These calculated values have been blurred a little, so none is exact.

The approximate HSE06 data give the (-/0) charge transition level above the VBM for In on Sn's site next to In on Sn's site in rutile SnO2 (P42/mnm) as 0.26 eV.
When In_i migration in gallium(III) oxide (C2/m, β-phase, charge state +3) (remark: In r2SCAN a form with the displaced host atom further from the guest, or the host further rearranged, lies up to 0.2 eV below the lowest compact form) is treated with approximate r²SCAN, the upper limit on E_mig for (1 0 0) in-plane diffusion is 1.16 eV.
Estimated complex binding energy (energy released on pairing) for neutral pair from neutral constituents for the Be_Si-S_C complex in 4H-silicon carbide (P63mc) (approximate HSE06): 7.18 eV.
Density functional theory with approximate r²SCAN+rVV10 with HSE06 band edges puts the band offset VBM(film) − VBM(substrate) for F-43m BN(110) on Pa-3 SrN2O6(110) at 2.35 eV.
Approximate r²SCAN | the Ba_Hf-Ta_Hf complex in monoclinic hafnia (P21/c) | complex binding energy (energy released on pairing) for (Ba_Hf–Ta_Hf)′′ from Ba_Hf′′ + Ta_Hf^{×} | about 0.08 eV
For reference, the approximate PBE0 complex binding energy (energy released on pairing) for (Ba_Hf–Ta_Hf)′′ from Ba_Hf′′ + Ta_Hf^{×} for the Ba_Hf-Ta_Hf complex in monoclinic hafnia is 0.63 eV.
Result for substitutional Sb on the As or P site at the In0.5Ga0.5As/InP(001) heterointerface (sheet concentration of 1.43×10¹⁴ atoms/cm²), approximate r²SCAN level, segregation energy from bulk In0.5Ga0.5As: 0.04 eV.
Note on Sb_Si at the a-Ni0.50Si0.50/Si contact (sample 4, plane 1, site 1, neighbours: 1 Ni, 3 Si): n-SBH change with approximate r²SCAN (VASP, relaxed, k points: 4, spin orbit: False) is about -0.31 eV.
Method: approximate HSE06; property: complex binding energy (energy released on pairing) for neutral pair from neutral constituents; structure: the C_B-Vac_B complex in hexagonal boron nitride (remark: v_B can rearrange into a lower defect); value: 3.53 eV.
Result for the Vac_O-Vac_O complex in A-type lanthana, approximate PBE0 level, complex binding energy (energy released on pairing) for (Vac_O–Vac_O)^{•••} from Vac_O^{•} + Vac_O^{••}: -0.22 eV.
As for a vacancy of Hf next to a vacancy of O in HfZrO4 (Pc, an ordered alloy) (remark: the host may rearrange around v_Hf–v_O(+2); a lower state of v_Hf–v_O(+2) may be missing; v_Hf(0) can rearrange into a lower defect; the host may rearrange around v_Hf(0); v_Hf can rearrange into a lower defect), the complex binding energy (energy released on pairing) for (Vac_Hf–Vac_O)^{••} from Vac_Hf^{×} + Vac_O^{••} with approximate HSE06 comes out at 1.39 eV.
Note on Zn_i migration in hafnium orthosilicate (I41/amd, zircon-type, charge state 0): E_mig along [0 0 1] with approximate HSE06 is 0.67 eV.
The approximate HSE06 value of the (-/+) charge transition level above the VBM for the F_O defect in magnesia (Fm-3m) (remark: at or just beyond a band edge in HSE06) is about 6.98 eV.
Question: For the Si_Hf-Vac_Hf complex in ordered Hf0.5Zr0.5O2 (Pc, modeled as an ordered alloy) (remark: the host may rearrange around Si_Hf–v_Hf(-1); Si_Hf–v_Hf(-4) may not be converged), what is the (4-/-) charge transition level below the CBM in approximate HSE06? Answer: 4.1 eV.
The complex binding energy (energy released on pairing) for (Cl_Se–N_Se)^{×} from Cl_Se^{•} + N_Se′ obtained with approximate r²SCAN for the Cl_Se-N_Se complex in cubic zinc(II) selenide is 0.37 eV.
